- TiSn (space group No. 62), Sn/Ti site exchange, charge: 0: ML-r2SCAN meta-GGA swap energy ΔE_swap for two nearby atoms 2.7 eV
- Hf6Zn5Al (space group No. 71), Al/Zn site exchange, charge: 0: ML-r2SCAN meta-GGA swap energy ΔE_swap for two nearby atoms -0.1 eV
- In6Co2Pt5 (space group I-42d), In and Pt on each other's sites, charge: 0: ML-r2SCAN meta-GGA swap energy ΔE_swap for two nearby atoms 1.3 eV
- GaAlTe3 (space group No. 148), Al/Ga site exchange, charge: 0: ML-r2SCAN meta-GGA swap energy ΔE_swap for two nearby atoms 0.1 eV
- Y6MoS12 (space group No. 148), Mo/Y site exchange, charge: 0: ML-r2SCAN meta-GGA swap energy ΔE_swap for two nearby atoms 1.6 eV
- SrSbF5 (space group Pbcm), Sb and Sr on each other's sites, charge: 0: ML-r2SCAN meta-GGA swap energy ΔE_swap for two nearby atoms 1.2 eV
- ordered Ta0.2Nb0.8Rh (space group No. 123), Nb/Rh site exchange, charge: 0: ML-r2SCAN meta-GGA swap energy ΔE_swap for two nearby atoms 0.8 eV
- wurtzite-derived Mg2PN3, N/P site exchange, charge: 0: ML-r2SCAN meta-GGA swap energy ΔE_swap for two nearby atoms 9.6 eV
- Os3Nb4 (space group No. 148), Os/Nb site exchange, charge: 0: ML-r2SCAN meta-GGA swap energy ΔE_swap for two nearby atoms 1.1 eV
- FeW3Se4 (space group No. 2), Fe/W site exchange, charge: 0: ML-r2SCAN meta-GGA swap energy ΔE_swap for two nearby atoms 1.9 eV
- ReIrAl3 (space group No. 156), Al/Ir site exchange, charge: 0: ML-r2SCAN meta-GGA swap energy ΔE_swap for two nearby atoms 1.7 eV
- TaMo6 (space group No. 139), Mo/Ta site exchange, charge: 0: ML-r2SCAN meta-GGA swap energy ΔE_swap for two nearby atoms 0.1 eV
- Zr5Nb2V6Si12 (space group Immm), V and Zr on each other's sites, charge: 0: ML-r2SCAN meta-GGA swap energy ΔE_swap for two nearby atoms 1.1 eV
- AgGaS2 (AGS) (space group No. 122), Ag/Ga site exchange, charge: 0: ML-r²SCAN+rVV10 swap energy ΔE_swap for two nearby atoms 1.8 eV
- Zn2In2Bi (space group No. 127), Bi/In site exchange, charge: 0: ML-r2SCAN meta-GGA swap energy ΔE_swap for two nearby atoms 0.1 eV
- Y5Pu3S (space group No. 193), Pu/Y site exchange, charge: 0: ML-r2SCAN meta-GGA swap energy ΔE_swap for two nearby atoms 0.6 eV
- LaN2 (space group No. 15), N/La site exchange, charge: 0: ML-r2SCAN meta-GGA swap energy ΔE_swap for two nearby atoms 8.6 eV
- Pt3In2 (space group No. 194), In/Pt site exchange, charge: 0: ML-r2SCAN meta-GGA swap energy ΔE_swap for two nearby atoms 1.9 eV
- HfPt4Al (space group Amm2), Al and Pt on each other's sites, charge: 0: ML-r2SCAN meta-GGA swap energy ΔE_swap for two nearby atoms 1.6 eV
- Rb2SrCdF6 (space group Fm-3m), Cd and Sr on each other's sites, charge: 0: ML-r2SCAN meta-GGA swap energy ΔE_swap for two nearby atoms 0.2 eV
- Ba2MgSi2O7 (space group P-421m), Mg and Si on each other's sites, charge: 0: ML-r2SCAN meta-GGA swap energy ΔE_swap for two nearby atoms 2.8 eV
- BeHg7S8 (space group No. 216), Be/Hg site exchange, charge: 0: ML-r2SCAN meta-GGA swap energy ΔE_swap for two nearby atoms 0.0 eV
- Sc3P2S (space group No. 71), S/Sc site exchange, charge: 0: ML-r2SCAN meta-GGA swap energy ΔE_swap for two nearby atoms 8.7 eV
- ScMn6Sn6 (space group No. 191), Sc/Sn site exchange, charge: 0: ML-r2SCAN meta-GGA swap energy ΔE_swap for two nearby atoms 1.2 eV
- Au5Ge2As3 (space group No. 4), Au/Ge site exchange, charge: 0: ML-r2SCAN meta-GGA swap energy ΔE_swap for two nearby atoms 0.5 eV
- Al3Si (space group No. 221), Si/Al site exchange, charge: 0: ML-r2SCAN meta-GGA swap energy ΔE_swap for two nearby atoms 0.2 eV
- AuInO3 (space group No. 161), In/Au site exchange, charge: 0: ML-r2SCAN meta-GGA swap energy ΔE_swap for two nearby atoms 0.5 eV
- Sr2MnHfO6 (space group No. 87), Hf/Mn site exchange, charge: 0: ML-r²SCAN+U swap energy ΔE_swap for two nearby atoms 0.8 eV
- Mg5Zn2Mo3 (space group No. 157), Zn/Mo site exchange, charge: 0: ML-r2SCAN meta-GGA swap energy ΔE_swap for two nearby atoms 1.0 eV
- Ag2BaGeS4 (space group No. 82), Ag/Ba site exchange, charge: 0: ML-r2SCAN meta-GGA swap energy ΔE_swap for two nearby atoms 1.3 eV
- Cu3Ni5Ge3Rh (space group R-3m), Ge and Ni on each other's sites, charge: 0: ML-r2SCAN meta-GGA swap energy ΔE_swap for two nearby atoms 1.3 eV
- MgSe (magnesium selenide) (space group No. 154), Mg/Se site exchange, charge: 0: ML-r²SCAN+rVV10 swap energy ΔE_swap for two nearby atoms 6.9 eV